Estimated by a model fitted to DFT

When rhombohedral TlBiS₂ (101̄4) on half-Heusler ZrCoBi (110) is calculated with surrogate r2SCAN+rVV10, the work of interfacial separation is 1.36 J/m^2.
We ran surrogate r2SCAN+rVV10 on trigonal Ti₂O (0001) on tetragonal ZrAl₃ (101) and found that its work of interfacial separation is 3.76 J/m^2.
We ran surrogate r2SCAN+rVV10 on cubic In₂O₃ (100) on tetragonal BaS₃ (001) and found that its work of interfacial separation is 1.15 J/m^2.
When bcc W (110) on cubic Pd₃Sn (100) is calculated with surrogate r2SCAN+rVV10, the work of interfacial separation is 4.71 J/m^2.
We ran surrogate r2SCAN+rVV10 on cubic SrMg (100) on γ-AgI (100) (remark: this method failed a lab check: work of separation) and found that its work of interfacial separation is 1.58 J/m^2.
We ran surrogate r2SCAN+rVV10 on anti-ThCr2Si2-type Gd₂BiO₂ (001) on L12 VRh₃ (110) and found that its work of interfacial separation is 3.24 J/m^2.
When P4/mbm Mo3B2(100) on P4/mmm TiAlN2(001) [rock salt (100)] is calculated with surrogate r2SCAN+rVV10, the work of interfacial separation is 3.08 J/m^2.
We ran surrogate r2SCAN+rVV10 on tetragonal TiSb₂ (110) on tetragonal CuAl₂ (211) and found that its work of interfacial separation is 1.91 J/m^2.